Values estimated by a neural network for real and hypothetical materials (not calculations).

Crystal, Symmetry, System, Method, Result
KLiBeCl4, "P21/m, no. 11", -, ML-r2SCAN+rVV10, hole effective mass 2.01 mₑ
Ba2CaAlIn2Se7, "P-1, no. 2", -, ML-r2SCAN+rVV10, hole effective mass 3.3 mₑ
AgBr2, "C2/m, no. 12", -, ML-r2SCAN+rVV10, hole effective mass 1.17 mₑ
In2GaI3, "Immm, no. 71", -, ML-r2SCAN+rVV10, hole effective mass 0.229 mₑ
Rb2SnF6, "P-3m1, no. 164", -, ML-r²SCAN, hole effective mass 17.4 mₑ
Na2Ni3TiO6, "C2/m, no. 12", carriers: holes, "ML-HSE06 with spin-orbit coupling where it matters, averaged at 300 K, over all directions", HSE06 mean hole effective mass mh* 2.26 mₑ
Sr3AlSb3, "Cmce, no. 64", -, ML-r2SCAN+rVV10, hole effective mass 0.61 mₑ
Rb4CoSbCl12, "P4/mmm, no. 123", -, ML-r2SCAN+U+rVV10, hole effective mass 2.75 mₑ
InHfTaO6, "P42nm, no. 102", -, ML-r2SCAN+U, hole effective mass 2.05 mₑ
NaAg2SbCl6, P-1, -, ML-r2SCAN+rVV10, hole effective mass 2.46 mₑ
Tl3Na3MnBr8, "R-3m, no. 166", -, ML-r2SCAN+U+rVV10, hole effective mass 1.20 mₑ
Tm12Si5S28, "P1, no. 1", -, "an ML model of a calculation of effective masses (r2SCAN on HSE06's structure, without spin-orbit coupling)", average hole effective mass 5.2 mₑ
MnSO3·3H2O, P212121, -, ML-r2SCAN+U+rVV10, hole effective mass 18.8 mₑ
Ra3SrCa2Mo2O12, P-4m2, -, ML-r²SCAN, hole effective mass 3.09 mₑ
Hg4Zn3BeSe8, "P1, no. 1", -, ML-r2SCAN+rVV10, hole effective mass 0.67 mₑ
CsNa5Cl6, "C2/m, no. 12", -, ML-r2SCAN+rVV10, hole effective mass 3.3 mₑ
BeSc2SiN4, "I-42m, no. 121", -, ML-r²SCAN, hole effective mass 1.46 mₑ
K3TlPr4Te8, R-3m, -, ML-r2SCAN+rVV10, hole effective mass 0.56 mₑ
CsCrO2F3, Imma, -, ML-r²SCAN, hole effective mass 9.1 mₑ
SrSe3, "Aea2, no. 41", -, ML-r2SCAN+rVV10, hole effective mass 0.60 mₑ
Zn4Be12PoSe15, "Cm, no. 8", -, "ML-r2SCAN, averaged at 300 K, over all directions", average hole effective mass 0.64 mₑ
Ge3PdBr8, "C2/m, no. 12", -, ML-r2SCAN+rVV10, hole effective mass 1.40 mₑ
Sr3MoWF13, Cmcm, -, ML-r2SCAN+U, hole effective mass 21.7 mₑ
CaYInBr6, P-31c, -, ML-r2SCAN+rVV10, hole effective mass 0.71 mₑ
KRb2TlNiPdF8, "P1, no. 1", -, ML-r2SCAN+rVV10, hole effective mass 6.7 mₑ
AcH3F6, "R3m, no. 160", -, ML-r²SCAN, hole effective mass 7.0 mₑ
NaClO4, Pnma, -, ML-r²SCAN, hole effective mass 7.4 mₑ
Ag2Bi(CO3)(PO4), "P21/m, no. 11", -, ML-r²SCAN, hole effective mass 4.4 mₑ
Ca6ZnCuTeO11, Pc, -, ML-r²SCAN, hole effective mass 13.5 mₑ
Rb8ThMo6O24, "C2/c, no. 15", -, ML-r2SCAN+U, hole effective mass 28.8 mₑ
Mn2GeSe4, "Pnma, no. 62", -, ML-r2SCAN+rVV10, hole effective mass 0.83 mₑ
RbInBr6, P1, -, ML-r2SCAN+rVV10, hole effective mass 4.9 mₑ